Machine-learning estimates, not calculations

## SiC (F-43m), 0 state of the Zn interstitial, 3C
ML-predicted r2SCAN results
long-range migration barrier: 1.52 eV

## cubic BN, mobile interstitial Cu in the 0 charge state
ML-predicted r2SCAN results
diffusion barrier: 0.61 eV

## polar orthorhombic HfO2, -5 state of B on Hf moving with a neighbouring V_Hf
surrogate r2SCAN results
activation energy for migration: 2.18 eV

## zinc-blende GaP, substitutional N on the P sublattice diffusing with a P vacancy [-1]
ML-predicted HSE06 results
kinetic barrier to long-range diffusion: 2.63 eV

## Al2O3 (C2/m), migration of interstitial Fe, θ-phase, charge +2
ML-predicted HSE06 results
activation energy for migration: 0.53 eV

## zinc-blende CdTe, 0 state of W substituting Cd and migrating via a Cd vacancy
ML-estimated r2SCAN results
migration barrier: 1.75 eV

## Cu2O (Pn-3m), migration of interstitial germanium, cuprite, charge +2
estimated r2SCAN results
migration barrier: 0.69 eV